Compound & Functional & Remark & Result \\
\hline
junction between Ge$_{0.625}$Si$_{0.375}$ and Ge$_{0.5625}$Si$_{0.4375}$, strained to Ge (110) & ML-HSE06+SOC & this method failed a lab check & conduction band offset ΔE$_{c}$ (positive if lower in Si$_{0.375}$Ge$_{0.625}$) -0.04 eV \\
junction between GaSb$_{0.8125}$As$_{0.1875}$ and Al$_{0.625}$Ga$_{0.375}$As$_{0.375}$Sb$_{0.625}$, strained to GaSb (110) & ML-HSE06+SOC & this method failed a lab check & conduction band offset ΔE$_{c}$ (positive if lower in GaAs$_{0.1875}$Sb$_{0.8125}$) 0.43 eV \\
junction between Al$_{0.0625}$In$_{0.9375}$P and In$_{0.8125}$Al$_{0.1875}$As$_{0.875}$Sb$_{0.125}$, strained to GaP$_{0.4375}$Sb$_{0.5625}$ (110) & ML-HSE06+SOC & this method failed a lab check & conduction band offset ΔE$_{c}$ (positive if lower in In$_{0.9375}$Al$_{0.0625}$P) -0.21 eV \\
junction between GaAs and In$_{0.125}$Ga$_{0.875}$As$_{0.75}$Sb$_{0.25}$, strained to Ge (110) & ML-HSE06+SOC & this method failed a lab check & conduction band offset ΔE$_{c}$ (positive if lower in GaAs) -0.03 eV \\
junction between In$_{0.125}$Al$_{0.875}$As$_{0.125}$Sb$_{0.875}$ and GaSb, strained to Al$_{0.0625}$Ga$_{0.9375}$Sb (001) & ML-HSE06+SOC & this method failed a lab check & conduction band offset ΔE$_{c}$ (positive if lower in In$_{0.125}$Al$_{0.875}$As$_{0.125}$Sb$_{0.875}$) -0.44 eV \\
junction between Ge$_{0.71875}$Si$_{0.28125}$ and InSb$_{0.5}$P$_{0.5}$, strained to Si$_{0.71875}$Ge$_{0.28125}$ (001) & ML-HSE06+SOC & this method failed a lab check & conduction band offset ΔE$_{c}$ (positive if lower in Si$_{0.28125}$Ge$_{0.71875}$) -0.26 eV \\
junction between GaAs and GaP$_{0.375}$As$_{0.625}$, strained to Al$_{0.3125}$Ga$_{0.6875}$P (001) & ML-HSE06+SOC & this method failed a lab check & conduction band offset ΔE$_{c}$ (positive if lower in GaAs) 0.09 eV \\
junction between Al$_{0.0625}$In$_{0.9375}$As and Ga$_{0.0625}$Al$_{0.9375}$Sb, strained to GaAs$_{0.3125}$Sb$_{0.6875}$ (001) & ML-HSE06+SOC & this method failed a lab check & conduction band offset ΔE$_{c}$ (positive if lower in In$_{0.9375}$Al$_{0.0625}$As) 1.10 eV \\
GaAs/Al0.0625Ga0.9375As0.6875P0.125Sb0.1875 on GaAs(110) & ML-HSE06+SOC & this method failed a lab check & conduction band offset ΔE$_{c}$ (positive if lower in GaAs) 0.14 eV \\
junction between Ga$_{0.3125}$Al$_{0.6875}$Sb and InP$_{0.3125}$As$_{0.6875}$, strained to AlAs$_{0.25}$Sb$_{0.75}$ (001) & ML-HSE06+SOC & this method failed a lab check & conduction band offset ΔE$_{c}$ (positive if lower in Al$_{0.6875}$Ga$_{0.3125}$Sb) -1.16 eV \\
junction between Cd$_{0.8125}$Zn$_{0.1875}$Se and Ga$_{0.4375}$In$_{0.5625}$As, strained to InP (001) & ML-HSE06+SOC & this method failed a lab check & conduction band offset ΔE$_{c}$ (positive if lower in Zn$_{0.1875}$Cd$_{0.8125}$Se) -0.09 eV \\
junction between Al$_{0.875}$Ga$_{0.125}$As$_{0.9375}$P$_{0.0625}$ and Al$_{0.25}$Ga$_{0.75}$As$_{0.875}$P$_{0.125}$, strained to GaAs (110) & ML-HSE06+SOC & this method failed a lab check & conduction band offset ΔE$_{c}$ (positive if lower in Al$_{0.875}$Ga$_{0.125}$As$_{0.9375}$P$_{0.0625}$) 0.08 eV \\
junction between Sn$_{0.03125}$Ge$_{0.96875}$ and Ge$_{0.65625}$Si$_{0.34375}$, strained to AlAs$_{0.9375}$Sb$_{0.0625}$ (001) & ML-HSE06+SOC & this method failed a lab check & conduction band offset ΔE$_{c}$ (positive if lower in Ge$_{0.96875}$Sn$_{0.03125}$) -0.07 eV \\
junction between In$_{0.5625}$Al$_{0.4375}$As$_{0.75}$Sb$_{0.25}$ and In$_{0.5}$Al$_{0.5}$As$_{0.875}$Sb$_{0.125}$, strained to InP (001) & ML-HSE06+SOC & this method failed a lab check & conduction band offset ΔE$_{c}$ (positive if lower in In$_{0.5625}$Al$_{0.4375}$As$_{0.75}$Sb$_{0.25}$) 0.00 eV \\
junction between Ga$_{0.8125}$Al$_{0.1875}$N and In$_{0.1875}$Al$_{0.5}$Ga$_{0.3125}$N, strained to GaN (0001) & ML-HSE06+SOC & this method failed a lab check & conduction band offset ΔE$_{c}$ (positive if lower in Al$_{0.1875}$Ga$_{0.8125}$N) -0.20 eV \\
junction between Ga$_{0.3125}$In$_{0.6875}$As and Hg$_{0.1875}$Mg$_{0.8125}$Se$_{0.6875}$Te$_{0.3125}$, strained to InAs (001) & ML-HSE06+SOC & this method failed a lab check & conduction band offset ΔE$_{c}$ (positive if lower in In$_{0.6875}$Ga$_{0.3125}$As) 0.90 eV \\
In0.0625Al0.9375As0.3125Sb0.6875/In0.625Al0.375As on InP(001) & ML-HSE06+SOC & this method failed a lab check & conduction band offset ΔE$_{c}$ (positive if lower in In$_{0.0625}$Al$_{0.9375}$As$_{0.3125}$Sb$_{0.6875}$) -0.58 eV \\
Ge0.9375Sn0.0625/In0.125Al0.875P0.9375Sb0.0625 on Ge(110) & ML-HSE06+SOC & this method failed a lab check & conduction band offset ΔE$_{c}$ (positive if lower in Ge$_{0.9375}$Sn$_{0.0625}$) -0.04 eV \\
junction between Mg$_{0.9375}$Cd$_{0.0625}$S and Ge, strained to ZnSe (001) & ML-HSE06+SOC & this method failed a lab check & conduction band offset ΔE$_{c}$ (positive if lower in Cd$_{0.0625}$Mg$_{0.9375}$S) -0.41 eV \\
junction between Zn$_{0.9375}$Cd$_{0.0625}$S$_{0.375}$Te$_{0.625}$ and Al$_{0.75}$In$_{0.25}$P, strained to AlAs$_{0.875}$P$_{0.125}$ (001) & ML-HSE06+SOC & this method failed a lab check & conduction band offset ΔE$_{c}$ (positive if lower in Zn$_{0.9375}$Cd$_{0.0625}$S$_{0.375}$Te$_{0.625}$) -0.33 eV \\
junction between Ge and Si$_{0.25}$Ge$_{0.71875}$Sn$_{0.03125}$, strained to Ge (110) & ML-HSE06+SOC & this method failed a lab check & conduction band offset ΔE$_{c}$ (positive if lower in Ge) 0.00 eV \\
Hg0.3125Mg0.6875Se0.125Te0.875/CdS0.1875Te0.8125 on CdTe(001) & ML-HSE06+SOC & this method failed a lab check & conduction band offset ΔE$_{c}$ (positive if lower in Hg$_{0.3125}$Mg$_{0.6875}$Se$_{0.125}$Te$_{0.875}$) -0.25 eV \\
Zn0.625Cd0.375Se/Ge on Ge(110) & ML-HSE06+SOC & this method failed a lab check & conduction band offset ΔE$_{c}$ (positive if lower in Zn$_{0.625}$Cd$_{0.375}$Se) 0.18 eV \\
In0.625Al0.375P/In0.875Ga0.125As0.125P0.875 on GaAs(001) & ML-HSE06+SOC & this method failed a lab check & conduction band offset ΔE$_{c}$ (positive if lower in In$_{0.625}$Al$_{0.375}$P) -0.49 eV \\